These calculated values have been blurred a little, so none is exact

| formula | space group | case | functional | remark | result |
|---|---|---|---|---|---|
| β-Ga2O3 | - | interstitial Pt (Pt_i) diffusion, doubly positive | approximate r2SCAN | - | migration barrier (along [0 1 0]) 1.47 eV |
| Si-I | - | Ga-Zn pair (Ga_Si–Zn_Si) | approximate HSE06 | - | transition level above valence band (0/-1) 0.03 eV |
| rhombohedral YOF | - | interstitial P (P_i) diffusion, singly negative | approximate HSE06 | - | migration barrier (in all three dimensions) 1.24 eV |
| wurtzite ZnO | P63mc, No. 186 | Cl-N pair (Cl_O–N_O) | approximate HSE06 | - | binding energy (positive if they attract) (Cl_O(+1) + N_O(-1) → Cl_O–N_O(0)) 0.81 eV |
| wurtzite AlN | P63mc | Be on Al's site next to Ca on Al's site | approximate HSE06 | - | binding energy (positive if they attract) (between neutral defects) 1.39 eV |
| α-SnO | P4/nmm, No. 129 | N-N pair (N_O–N_O) | approximate HSE06 | - | binding energy (positive if they attract) (Fermi level at the conduction band's bottom) -0.61 eV |
| 4H-SiC | P63mc, No. 186 | As-O pair (As_Si–O_i) | approximate HSE06 | - | transition level below conduction band (+1/-1) 1.15 eV |
| bixbyite Sc2O3 | - | interstitial As (As_i) diffusion, net charge +5 | approximate r2SCAN | r2SCAN's barrier changed by -0.57 eV from the smaller supercell to the larger, so it may not be converged in the cell's size | migration barrier (in all three dimensions) 1.32 eV |
| alpha-quartz SiO2 | P3221, No. 154 | N-Li pair (N_O–Li_i) | approximate HSE06 | - | binding energy (positive if they attract) (Fermi level at the valence band's top) -1.55 eV |
| ZnTe | F-43m | In migration by the interstitial mechanism, zinc-blende, charge +1 | approximate HSE06 | The lowest form's or the saddle's largest moves, in the smaller cell and then in HSE06, add up to over 0.8 Å, so HSE06's value is less sure | migration barrier (in all three dimensions) 1.16 eV |
| ordered Hf0.5Zr0.5O2 | Pc, No. 7 | Sr-Ta pair (Sr_Hf–Ta_Hf), ordered arrangement of the alloy atoms | approximate HSE06 | - | binding energy (positive if they attract) (Sr_Hf(-2) + Ta_Hf(-1) → Sr_Hf–Ta_Hf(-3)) -0.23 eV |
| zinc-blende GaP | - | interstitial Zn (Zn_i) diffusion, net charge 0 | approximate HSE06 | - | migration barrier (in all three dimensions) 0.69 eV |
| monoclinic ZrO2 | - | N-Y pair (N_O–Y_Zr) | approximate HSE06 | N_O–Y_Zr(+6) has rearranged away from the named sites; the host may rearrange around N_O–Y_Zr(+6); N_O–Y_Zr(+6) may not be converged | transition level above valence band (+6/+4) 0.52 eV |
| ferroelectric orthorhombic HfO2 | - | Mg-Mg pair (Mg_Hf–Mg_Hf) | approximate HSE06 | the host may rearrange around Mg_Hf–Mg_Hf(0); the host may rearrange around Mg_Hf(0) | binding energy (positive if they attract) (Mg_Hf(0) + Mg_Hf(0) → Mg_Hf–Mg_Hf(0)) 1.58 eV |
| In2O3 | Ia-3 | Zn migration by the vacancy mechanism, bixbyite, on In's site, paired with a vacancy of In, charge -4 | approximate r2SCAN | The guest and the vacancy have formal charges of one sign, so they may repel, and be kept together only by the definition | migration barrier (in all three dimensions) 1.44 eV |
| CuAu-I ordered In0.5Ga0.5As | - | Te-vacancy pair (Te_As–V_In), ordered arrangement of the alloy atoms | approximate HSE06 | v_In can rearrange into a lower defect | binding energy (positive if they attract) (Te_As(+1) + v_In(-2) → Te_As–v_In(-1)) 1.65 eV |
| wurtzite GaN | P63mc | Al on Ga's site next to As on N's site | approximate HSE06 | - | binding energy (positive if they attract) (Al_Ga(0) + As_N(+1) + h⁺ → Al_Ga–As_N(+2)) -0.45 eV |
| rutile GeO2 | - | interstitial F (F_i) diffusion, singly positive | approximate r2SCAN | - | migration barrier (along [1 -1 0]) 1.62 eV |
| rock-salt MgO | - | interstitial Zr (Zr_i) diffusion, doubly positive, unpaired electrons: 2 | approximate r2SCAN | In r2SCAN a form with the displaced host atom further from the guest, or the host further rearranged, lies up to 0.6 eV below the lowest compact form; If the spin changes on the way, to 0 unpaired electrons, the barrier in r2SCAN could be as low as 0.55 eV; If the spin changes on the way, to 0 unpaired electrons, the barrier in HSE06 could be as low as 0.45 eV | migration barrier (in all three dimensions) 1.28 eV |
| rutile SnO2 | - | interstitial H (H_i) diffusion, singly positive | approximate r2SCAN | - | migration barrier (along [0 0 1]) 0.54 eV |
| ZnSe | F-43m | Ca migration by the vacancy mechanism, zinc-blende, on Zn's site, paired with a vacancy of Zn, charge -2 | approximate r2SCAN | The r2SCAN search in 128 sites also met a path whose top is at only about 1.3 eV | migration barrier (in all three dimensions) 1.48 eV |
| cubic GaAs | - | H in an interstitial position (H_i) | approximate HSE06 | - | transition level above valence band (+1/-1) 1.19 eV |
| theta-Al2O3 | C2/m, No. 12 | Mg-Mg pair (Mg_Al–Mg_Al) | approximate HSE06 | - | binding energy (positive if they attract) (Mg_Al(0) + Mg_Al(0) → Mg_Al–Mg_Al(0)) 0.56 eV |
| InGaZnO4 | P2/m, No. 10 | Sn-vacancy pair (Sn_Ga–V_O), ordered arrangement of the alloy atoms | approximate HSE06 | - | binding energy (positive if they attract) (between neutral defects) 0.74 eV |
| molybdenite (MoS2) | P63/mmc, No. 194 | H-H pair (H_i–H_i) | approximate HSE06 | - | binding energy (positive if they attract) (between neutral defects) 2.02 eV |
| zinc-blende BAs | - | interstitial Pd (Pd_i) diffusion, net charge 0 | approximate HSE06 | - | migration barrier (in all three dimensions) 1.3 eV |
| orthorhombic Si2N2O | - | interstitial La (La_i) diffusion, triply positive | approximate r2SCAN | - | migration barrier (along [0 0 1]) 1.21 eV |
| β-Si3N4 | P63/m, No. 176 | C-vacancy pair (C_N–V_N) | approximate HSE06 | - | binding energy (positive if they attract) (C_N(-1) + v_N(0) → C_N–v_N(-1)) 0.41 eV |
| fluorite CaF2 | - | Na-Na pair (Na_Ca–Na_Ca) | approximate HSE06 | - | binding energy (positive if they attract) (Na_Ca(0) + Na_Ca(0) → Na_Ca–Na_Ca(0)) 0.3 eV |
| ZB InP | - | N-P pair (N_P–P_In) | approximate HSE06 | - | binding energy (positive if they attract) (between neutral defects) 1.1 eV |
| zircon (ZrSiO4) | - | Al-F pair (Al_Si–F_O) | approximate HSE06 | - | transition level above valence band (+1/0) 0.48 eV |
| anatase TiO2 | - | interstitial W (W_i) diffusion, net charge +4 | approximate r2SCAN | - | migration barrier (in all three dimensions) 1.5 eV |